Properties predicted by machine learning

[ML-r2SCAN] Ir5MnGa6 (space group Cmmm): predicted band gap = 0.00 eV
[ML-r2SCAN] orthorhombic potassium manganese germanide (KMn5Ge3) (space group Cmcm), Mn–K antisite pair, charge: 0: energy to exchange two nearby atoms = 2.58 eV
[ML-r2SCAN] amorphous Co–Cr–B (84 at.% Co, 5 at.% Cr and 11 at.% B) (remark: a learned potential made the glass; the modulus is about 15% above a fully relaxed glass's): Young's modulus = 162 GPa
[ML-r2SCAN] Zr3Ir/amorphous Al2O3 stack (remark: a learned potential made the glass; this method failed a lab check): effective work function = 3.65 eV
[ML-r2SCAN on a learned potential's paths] monoclinic Ta2TiGaSiC (space group Pm), Ta vacancy (V(Ta)) diffusion, path: the easiest: migration barrier = 3.54 eV
[ML-r2SCAN] hexagonal intermetallic HfRh2Zn (space group P63/mmc), (10-11) slab: surface energy = 1.94 J/m2
[ML-r2SCAN] orthorhombic intermetallic PrMg2Ga (space group Pmma), (001) slab: adsorption energy of Cl by r2SCAN = -2.60 eV
[ML-r2SCAN+rVV10 with HSE06 band edges] HfSiS contact to 1L WSe2 (remark: this method failed a lab check): electron barrier = 1.27 eV